Values estimated by a neural network for materials that may not exist

ML-r2SCAN run on Zr₃As₇ (C2/m, #12) finished: plasma frequency = 2.9 eV
ML-r2SCAN run on Ca₃IrAl₃Sn₂ (P6̄2m, #189) finished: plasma frequency = 3.7 eV
ML-r2SCAN run on Nb₂Si (P6̄2m, #189) finished: plasma frequency = 2.8 eV
ML-r2SCAN run on InPtAu₂ (P4/mmm, #123) finished: plasma frequency = 6.8 eV
ML-r2SCAN run on La2Ru4OsB4 (Fmmm) finished: plasma frequency = 3.0 eV
ML-r²SCAN+rVV10 run on CuSbS (R-3m) finished: plasma frequency = 2.7 eV
ML-r²SCAN+rVV10 run on LiAc₂Ge₃ (Fmmm, #69) finished: plasma frequency = 2.4 eV
ML-r2SCAN run on Mg3Ti16AsPd3Pt (Cmmm) finished: plasma frequency = 2.2 eV
ML-r2SCAN run on HfAlCu5Pd3Au6 (R3m) finished: plasma frequency = 4.6 eV
ML-r2SCAN run on Ba₂Pd₄MnSb₃ (P4̄m2, #115) finished: plasma frequency = 3.0 eV
ML-r2SCAN run on ScTaSn₂ (Cmcm, #63) finished: plasma frequency = 2.8 eV
ML-r2SCAN run on SrMo₂Ge₂ (I4/mmm, #139) finished: plasma frequency = 3.4 eV
ML-r2SCAN run on HfBe2B10 (Cmce) finished: plasma frequency = 3.7 eV
ML-r2SCAN run on Pt3RhTe8 (C2/m) finished: plasma frequency = 3.8 eV
ML-r2SCAN run on Mg₁₂Mn₁₂AlIn₁₂Cu (P1, #1) finished: plasma frequency = 2.5 eV
ML-r2SCAN run on Y₄CuAl (C2/c, #15) finished: plasma frequency = 2.0 eV
ML-r2SCAN run on Ta₁₅Mn (Pm3̄m, #221) finished: plasma frequency = 6.1 eV
ML-r²SCAN+rVV10 run on InGaSe (R-3m) finished: plasma frequency = 2.7 eV
ML-r2SCAN run on Li₇Ti₃ (P2₁/m, #11) finished: plasma frequency = 2.0 eV
ML-r2SCAN run on TaNi₂Os (P4/mmm, #123) finished: plasma frequency = 4.1 eV
ML-r2SCAN run on Be₄Ge₅Sb₆Te (P3m1, #156) finished: plasma frequency = 1.0 eV
ML-r2SCAN run on Zr₂₁Mn₈N₈ (P6/mmm, #191) finished: plasma frequency = 1.5 eV
ML-r2SCAN run on Ta₃CrPt₈ (P1, #1) finished: plasma frequency = 2.4 eV
ML-r2SCAN run on La₄In₄RuRh₃ (P1̄, #2) finished: plasma frequency = 2.5 eV
ML-r²SCAN, from the Fermi surface run on Sc₂HfN₃ (P6₃/mmc, #194) finished: mean plasma frequency = 3.8 eV
ML-r2SCAN run on LiCo (P-6m2) finished: plasma frequency = 5.9 eV
ML-r2SCAN run on Au₃AsN (Pm3̄m, #221) finished: plasma frequency = 5.4 eV
ML-r2SCAN run on Ba₆La₂Mg₂ScTaC₃ (Amm2, #38) finished: plasma frequency = 1.7 eV
ML-r2SCAN run on SrCr2S3 (Cmcm) finished: plasma frequency = 1.0 eV
ML-r2SCAN run on ZrGa₂Bi (P4/mmm, #123) finished: plasma frequency = 6.5 eV
ML-r2SCAN run on SrNiAl₄ (Cmcm, #63) finished: plasma frequency = 4.9 eV
ML-r2SCAN run on Al₈Ni (I4/mmm, #139) finished: plasma frequency = 8.1 eV